Task: estimate the ML-r2SCAN meta-GGA result for amorphous gallium yttrium oxynitride (Y/(Ga+Y) = 0.46, N/(N+O) = 0.22) (remark: a learned potential made the glass).
Answer: formation energy -2.5 eV per atom